According to ML-r2SCAN+rVV10, from the Fermi surface, Sr2Ca3LaNi9 in P4mm has a directionally averaged Drude plasma energy of 2.47 eV. According to ML-HSE06+SOC, the junction between GaAs1−xSbx (x = 0.75) and InxAl1−xAs (x = 0.75) grown on In0.045Ga0.955As(110) (remark: this method failed a lab check) has a VBO (first layer relative to the second layer) of 0.74 eV. At the ML-r2SCAN level, a (111) slab of orthorhombic Mg6NiAu5 in Cmmm shows an E_ads(F) from r2SCAN of -1.92 eV. At the ML-r2SCAN level, monoclinic KSeO3F in P2_1/c shows a CBM effective mass of 0.81 m_0. According to ML-r2SCAN+rVV10, amorphous 93P2O5-7B2O3 (mol%) (remark: a learned potential made the glass) has a modulus of elasticity of 54 GPa. At the ML-r2SCAN+D4 level, a (10-14) slab of rhombohedral LiYTe2 in R-3m shows a surface energy per unit area of 0.39 J m⁻². At the ML-r2SCAN and r2SCAN+rVV10 level, triclinic Bi15AuO8F32 in P1 shows a high-frequency dielectric constant ε∞ of 3.78. At the ML-r2SCAN+rVV10 with HSE06 band edges level, a Se-site vacancy (VSe) in orthorhombic La2CuGaSe5 in Cmc2_1 (in the growth that favours it most) (remark: further charges may be stable) shows a defect formation enthalpy with the Fermi energy at midgap of 1.47 eV.